Surrogate-model predictions for possibly hypothetical materials.

Compound & Symmetry & System & Theory & Remark & Result \\
\hline
RaSiF6 & R-3m & - & ML-r2SCAN meta-GGA & - & absolute infrared intensity of the most intense band 1220 km/mol \\
In3AlAs4 & P-43m & Al vacancy, in the growth that favours it most & ML-r2SCAN with HSE06 band edges & further charges may be stable & formation energy in the +2 charge state with the Fermi level at the valence band maximum 2.06 eV \\
KBaBr$_3$ & #189 & - & ML-r2SCAN+rVV10 shifted to the HSE06 gap & - & refractive index n (λ = 589 nm) 1.78 \\
Rb$_3$Zn$_2$HF$_6$ & #139 & - & ML-r2SCAN meta-GGA & - & density of states effective mass for electrons 0.58 m_e \\
CaPdAu$_2$ & #123 & - & ML-r2SCAN meta-GGA & - & reflectance at a wavelength of 633 nm 66.1 % \\
Sc$_2$SeAl & #194 & - & ML-r2SCAN meta-GGA & - & reflectance at a wavelength of 550 nm 46.8 % \\
Ca8LuBi3Br4O12 & R3 & - & ML-r2SCAN + spin-orbit coupling & - & VB spin-splitting coefficient α 0.1369 eV Å \\
In$_{0.5625}$Al$_{0.4375}$As$_{0.5625}$P$_{0.4375}$/AlAsSb (Sb content 6.25%) on a (001) InP substrate & - & - & ML-HSE06 + spin-orbit coupling & - & predicted bandgap of AlAs$_{0.9375}$Sb$_{0.0625}$ 1.57 eV \\
C$_8$H$_{12}$Cu$_2$O$_8$P$_2$ & #14 & - & ML-r2SCAN+rVV10 & - & valence-band separation E$_{v1}$ − E$_{v2}$ 0.002 eV \\
MgIn$_2$F$_8$ & #151 & - & ML-HSE06 hybrid DFT & - & predicted SOC-corrected minimum direct gap 6.42 eV \\
Sc$_2$Ti$_2$Nb$_2$CrCd & #194 & - & ML-r2SCAN meta-GGA & - & interband ε$_2$ at 3 eV 15.9 \\
CaCoRuGe2 & I-4m2 & - & ML-r2SCAN meta-GGA & - & longitudinal speed of sound 5.21 km s⁻¹ \\
ZnCrF5 & P-1 & at 300 K & ML-r2SCAN meta-GGA & - & lattice heat diffusivity 0.98 mm²/s \\
Ba2MgAg3Ni4 & P-4m2 & - & ML-r2SCAN+rVV10 & - & lowest volume plasmon energy E$_p$ 8.7 eV \\
SrYAgTe$_3$ & #62 & - & ML-r2SCAN+rVV10 & - & valence-band separation E$_{v1}$ − E$_{v2}$ 0.009 eV \\
Mg$_2$TcPt$_3$ & #123 & - & ML-r2SCAN meta-GGA & - & average interband dielectric loss factor ε″ over the 800–2500 nm band 53.2 \\
Pr$_7$Ho$_7$In$_2$Te$_{15}$ & #8 & - & ML-r2SCAN+rVV10 & - & ρ$_{0λ}$ along the best axis 26.8 ×10⁻¹⁶ Ω m² \\
TlFeAsF$_6$ & #5 & - & ML-r2SCAN+U & - & ΔE to next VB (same spin) 1.762 eV \\
SrZnFeSbF10 & R-3 & - & ML-r2SCAN meta-GGA & - & C$_{33}$ 54 GPa \\
Mg$_2$Pt$_4$P$_3$ & #119 & - & ML-r2SCAN meta-GGA & - & C$_{11}$ 188 GPa \\
Ca$_2$GeSe$_4$ & #11 & - & ML-r2SCAN+rVV10 and r2SCAN & - & maximum polar LO phonon wavenumber 322 cm^-1 \\
NbTe$_2$Cl$_6$ & #2 & - & ML-r2SCAN+rVV10 & - & Poisson ratio (ν) 0.292 \\
Ca$_3$AlP$_3$ & #62 & Nd$_{Ca}$ & ML-HSE06 hybrid DFT & further charges may be stable; 4f levels left out & donor ionization energy (+1/0) 0.01 eV \\